A machine-learned model estimated all of the following values to approximate the stated functional; they are not calculations or measurements. Some random noise has been added.

We consider In substituting for Si in the first coordination shell of the Ni interstitial in silicon, for which the ML-estimated HSE06 pair dissociation energy (energy needed to split the neutral pair into isolated neutral defects) is 1.4 eV.
Turning to the N interstitial at the buried interface of TaV2 (relaxed from COD 1527465)-covered Si(110) (remark: an idealized interface), the ML-estimated r2SCAN segregation energy (best interface site versus semiconductor bulk, negative values favour pile-up) amounts to about -1.9 eV.
System: Ag(001) in contact with Ti-ended Ti5Si3(0001) (Mn5Si3 structure) across an interface containing an amount of N equivalent to 2/3 ML (remark: not checked against measurements); functional: ML-estimated r2SCAN; relaxed interfacial work of separation: 0.7 J/m2.
Modelling the Pt-on-Ge substitution adjacent to a substitutional Hf atom in Ge (remark: all defects neutral) with ML-estimated HSE06, one finds that the pair binding energy is 1.2 eV.
The predicted interstitial-to-cluster binding energy for the GaV cluster in Ge (Fd-3m) after capturing the Li_i defect (remark: all defects neutral), using ML-estimated HSE06, is 1.4 eV.
For a single Hf interstitial next to Mg on the Si sublattice in SiGe (F-43m) (remark: all defects neutral), ML-estimated HSE06 gives the binding energy as 2.4 eV.
System: interstitial Pt bound to a vacancy with three Ga on neighbouring lattice sites in Si (Fd-3m) (remark: all defects neutral); functional: ML-estimated HSE06; stepwise interstitial binding energy: 3.79 eV.
ML-estimated HSE06 puts the defect binding energy (pair and separate parts all uncharged, positive means bound) for the first-neighbour pair formed by the S adatom and Sb occupying one Te site in monolayer MoTe2 at about 1.9 eV.
We consider one vanadium atom in an interstitial position and Fe at an interstitial site on neighbouring sites in silicon (remark: all defects neutral), for which the ML-estimated HSE06 defect-pair binding energy is 1.5 eV.
Question: For an overlayer of Os(0001) on ZrO2-ended cubic perovskite-type BaZrO3(001) with F at a dose of 5.7e14 cm^-2 at the buried interface (remark: this method failed a lab check: a work of adhesion's change between two substrates), what is the work of separation (relaxed separated slabs minus the joined interface, per unit area, with the impurity on its preferred side) in ML-estimated r2SCAN+rVV10? Answer: 1.2 J/m².
Entry for CaF2 (Fm-3m) containing Co occupying one Ca site and substitutional N on the F site as nearest neighbours: ML-estimated HSE06 binding energy (separated minus paired, all defects neutral) = 6.48 eV.
